Estimates for ideal, clean interfaces

- trigonal AgScSe2(10-12) on orthorhombic Ca2Ge(001): ML-r2SCAN+rVV10 work per unit area to separate the interface into two free surfaces 1.2 J/m²
- Hf(0001) on top of SnO2(100): ML-r2SCAN+rVV10 (remark: this method failed a lab check: a work of adhesion's change between two substrates) reversible work per unit area to separate the interface into two free surfaces 5.6 J/m²
- cubic ScF3(110) on cubic BaSnO3(100): ML-r2SCAN+rVV10 work per unit area to separate the interface into two free surfaces 0.9 J/m²
- Pm-3m KMgF3(100) on Fm-3m BaO(100): ML-r2SCAN+rVV10 work per unit area to separate the interface into two free surfaces 1.9 J/m²
- P-3m1 Ta2C(10-10) on R-3c Ni3C(11-23): ML-r2SCAN+rVV10 work per unit area to separate the interface into two free surfaces 5.9 J/m²
- tetragonal Mo5Ge3(101) on hexagonal Tb(10-10): ML-r2SCAN+rVV10 work per unit area to separate the interface into two free surfaces 3.5 J/m²
- R-3m PtCoO2(0001) on P4/nmm SrTiN2(001): ML-r2SCAN+rVV10 (remark: this method failed a lab check: work of separation) work per unit area to separate the interface into two free surfaces 2.5 J/m²
- Pm-3m ScRh3(100) on P63mc PbI2(0001): ML-r2SCAN+rVV10 (remark: this method failed a lab check: work of separation) work per unit area to separate the interface into two free surfaces 1.1 J/m²
- orthorhombic Hf3AlN(001) on cubic Ta(110): ML-r2SCAN+rVV10 work per unit area to separate the interface into two free surfaces 3.8 J/m²
- Fm-3m Au(111) on Pbam Ru5Si3(010): ML-r2SCAN+rVV10 work per unit area to separate the interface into two free surfaces 3 J/m²
- cubic ThP(100) on tetragonal YB4(110): ML-r2SCAN+rVV10 work per unit area to separate the interface into two free surfaces 2.2 J/m²
- Bi(0001) on top of YB-ended YB2(11−21): ML-r2SCAN+rVV10 (remark: this method has passed no lab check, and failed one on pairs that react) reversible work per unit area to separate the interface into two free surfaces 1 J/m²
- Pm-3m HoHg(110) on Fd-3m Ca2Ta2O7(110): ML-r2SCAN+rVV10 (remark: this method failed a lab check: work of separation) work per unit area to separate the interface into two free surfaces 1.5 J/m²
- orthorhombic Y4C5(110) on cubic V3Sn(100): ML-r2SCAN+rVV10 work per unit area to separate the interface into two free surfaces 2.9 J/m²
- cubic PmPo(100) on rhombohedral Y2C(0001): ML-r2SCAN+rVV10 work per unit area to separate the interface into two free surfaces 1.7 J/m²
- cubic ScNi2(110) on tetragonal ZrH2(101): ML-r2SCAN+rVV10 work per unit area to separate the interface into two free surfaces 2.9 J/m²
- cubic CoSi2(111) on cubic TbZn(111): ML-r2SCAN+rVV10 work per unit area to separate the interface into two free surfaces 3 J/m²
- cubic Cs(110) on rhombohedral LaAlO3(11-20): ML-r2SCAN+rVV10 (remark: this method failed a lab check: work of separation) work per unit area to separate the interface into two free surfaces 0.5 J/m²
- P3112 V6C5(0001) on P63mc CdSe(0001)B: ML-r2SCAN+rVV10 (remark: this method failed a lab check: work of separation) work per unit area to separate the interface into two free surfaces 1.7 J/m²
- cubic YbHg(111) on tetragonal TaO2(100): ML-r2SCAN+rVV10 work per unit area to separate the interface into two free surfaces 1.5 J/m²
- monoclinic Pt5Se4(001) on tetragonal SnO2(100): ML-r2SCAN+rVV10 (remark: this method failed a lab check: work of separation) work per unit area to separate the interface into two free surfaces 0.6 J/m²
- rhombohedral NaTmS2(10-14) on orthorhombic Sr2Nb2O7(010): ML-r2SCAN+rVV10 work per unit area to separate the interface into two free surfaces 0.8 J/m²
- Fm-3m TiN(100) on R-3c ScBO3(10-14): ML-r2SCAN+rVV10 (remark: this method failed a lab check: work of separation) work per unit area to separate the interface into two free surfaces 0.9 J/m²
- cubic Pd(100) on tetragonal MoSi2(001): ML-r2SCAN+rVV10 work per unit area to separate the interface into two free surfaces 4.8 J/m²